amorphous Hf47B27Al26 oxide
functional: ML-r2SCAN with HSE06's shift
remark: a learned potential made the glass; this method failed a lab check
estimated Eg (Tauc): 5.8 eV

amorphous As14S48Se38
functional: ML-r2SCAN with HSE06's shift
remark: a learned potential made the glass; this method failed a lab check
estimated Eg (Tauc): 1.8 eV

amorphous Nb68La18Ti14 oxide
functional: ML-r2SCAN with HSE06's shift
remark: a learned potential made the glass; this method failed a lab check
estimated Eg (Tauc): 4.3 eV

amorphous silicon zirconium boron oxide (Zr/(Si+Zr+B) = 0.19, B/(Si+Zr+B) = 0.12)
functional: ML-r2SCAN with HSE06's shift
remark: a learned potential made the glass; this method failed a lab check
estimated Eg (Tauc): 6.0 eV

amorphous Zr51Sr49 oxide
functional: ML-r2SCAN with HSE06's shift
remark: a learned potential made the glass; this method failed a lab check
estimated Eg (Tauc): 5.2 eV

amorphous Hf54Lu46 oxide
functional: ML-r2SCAN with HSE06's shift
remark: a learned potential made the glass; this method failed a lab check
estimated Eg (Tauc): 5.5 eV

a-Se-Ga-Te (12 at.% Ga and 11 at.% Te, balance Se)
functional: ML-r2SCAN with HSE06's shift
remark: a learned potential made the glass; this method failed a lab check
estimated Eg (Tauc): 1.1 eV

amorphous Hf45Sc33Ca22 oxide
functional: ML-r2SCAN with HSE06's shift
remark: a learned potential made the glass; this method failed a lab check
estimated Eg (Tauc): 5.5 eV

amorphous As62Ba26Nb12 oxide
functional: ML-r2SCAN with HSE06's shift
remark: a learned potential made the glass; this method failed a lab check
estimated Eg (Tauc): 4.6 eV

amorphous Hf52Lu35Si13 oxide
functional: ML-r2SCAN with HSE06's shift
remark: a learned potential made the glass; this method failed a lab check
estimated Eg (Tauc): 5.6 eV

amorphous Al39Ta38Zr23 oxide
functional: ML-r2SCAN with HSE06's shift
remark: a learned potential made the glass; this method failed a lab check
estimated Eg (Tauc): 4.9 eV

amorphous Hf40La40Ge20 oxide
functional: ML-r2SCAN with HSE06's shift
remark: a learned potential made the glass; this method failed a lab check
estimated Eg (Tauc): 5.4 eV

amorphous silicon lanthanum aluminum oxide (La/(Si+La+Al) = 0.37, Al/(Si+La+Al) = 0.03)
functional: ML-r2SCAN with HSE06's shift
remark: a learned potential made the glass; this method failed a lab check
estimated Eg (Tauc): 6.5 eV

amorphous silicon magnesium niobium oxide (Mg/(Si+Mg+Nb) = 0.35, Nb/(Si+Mg+Nb) = 0.24)
functional: ML-r2SCAN with HSE06's shift
remark: a learned potential made the glass; this method failed a lab check
estimated Eg (Tauc): 4.7 eV

a-Te-Si-In (40 at.% Si and 8 at.% In, balance Te)
functional: ML-r2SCAN with HSE06's shift
remark: a learned potential made the glass; this method failed a lab check
estimated Eg (Tauc): 1.1 eV

amorphous aluminum zirconium hafnium oxide (Zr/(Al+Zr+Hf) = 0.23, Hf/(Al+Zr+Hf) = 0.22)
functional: ML-r2SCAN with HSE06's shift
remark: a learned potential made the glass; this method failed a lab check
estimated Eg (Tauc): 5.5 eV

amorphous Ga12Se88
functional: ML-r2SCAN with HSE06's shift
remark: a learned potential made the glass; this method failed a lab check
estimated Eg (Tauc): 1.3 eV

a-YBHfAlON (25.9 at.% Y, 6.5 at.% B, 4.5 at.% Hf, 3.6 at.% Al, 52.3 at.% O and 7.1 at.% N)
functional: ML-r2SCAN with HSE06's shift
remark: a learned potential made the glass; this method failed a lab check
estimated Eg (Tauc): 4.4 eV

amorphous Pb49Bi38Si13 oxide
functional: ML-r2SCAN with HSE06's shift
remark: a learned potential made the glass; this method failed a lab check
estimated Eg (Tauc): 3.1 eV

amorphous tin calcium gallium oxide (Ca/(Sn+Ca+Ga) = 0.17, Ga/(Sn+Ca+Ga) = 0.13)
functional: ML-r2SCAN with HSE06's shift
remark: a learned potential made the glass; this method failed a lab check
estimated Eg (Tauc): 2.6 eV

amorphous titanium zirconium bismuth oxide (Zr/(Ti+Zr+Bi) = 0.23, Bi/(Ti+Zr+Bi) = 0.15)
functional: ML-r2SCAN with HSE06's shift
remark: a learned potential made the glass; this method failed a lab check
estimated Eg (Tauc): 3.9 eV

amorphous Ti50Hf26B24 oxide
functional: ML-r2SCAN with HSE06's shift
remark: a learned potential made the glass; this method failed a lab check
estimated Eg (Tauc): 4.2 eV

a-As-Se-Sb-Te (18 at.% Se, 15 at.% Sb and 13 at.% Te, balance As)
functional: ML-r2SCAN with HSE06's shift
remark: a learned potential made the glass; this method failed a lab check
estimated Eg (Tauc): 0.7 eV

amorphous silicon aluminum hafnium oxide (Al/(Si+Al+Hf) = 0.34, Hf/(Si+Al+Hf) = 0.28)
functional: ML-r2SCAN with HSE06's shift
remark: a learned potential made the glass; this method failed a lab check
estimated Eg (Tauc): 6.1 eV

amorphous Zr53Na25Al22 oxide
functional: ML-r2SCAN with HSE06's shift
remark: a learned potential made the glass; this method failed a lab check
estimated Eg (Tauc): 5.4 eV

amorphous La87Mo13 oxide
functional: ML-r2SCAN with HSE06's shift
remark: a learned potential made the glass; this method failed a lab check
estimated Eg (Tauc): 4.0 eV

a-Si-Zr-O (cation ratio Si:Zr = 97:3)
functional: ML-r2SCAN with HSE06's shift
remark: a learned potential made the glass; this method failed a lab check
estimated Eg (Tauc): 6.7 eV

a-Zr-Ti-O (cation ratio Zr:Ti = 93:7)
functional: ML-r2SCAN with HSE06's shift
remark: a learned potential made the glass; this method failed a lab check
estimated Eg (Tauc): 4.7 eV

a-Sb-As-Te-S (29 at.% As, 19 at.% Te and 8 at.% S, balance Sb)
functional: ML-r2SCAN with HSE06's shift
remark: a learned potential made the glass; this method failed a lab check
estimated Eg (Tauc): 0.4 eV

amorphous Si42Ti24La21Mo13 oxide
functional: ML-r2SCAN with HSE06's shift
remark: a learned potential made the glass; this method failed a lab check
estimated Eg (Tauc): 4.3 eV

a-Sb-Se-As-Ge (27 at.% Se, 25 at.% As and 10 at.% Ge, balance Sb)
functional: ML-r2SCAN with HSE06's shift
remark: a learned potential made the glass; this method failed a lab check
estimated Eg (Tauc): 0.5 eV

amorphous niobium titanium boron oxide (Ti/(Nb+Ti+B) = 0.28, B/(Nb+Ti+B) = 0.08)
functional: ML-r2SCAN with HSE06's shift
remark: a learned potential made the glass; this method failed a lab check
estimated Eg (Tauc): 4.1 eV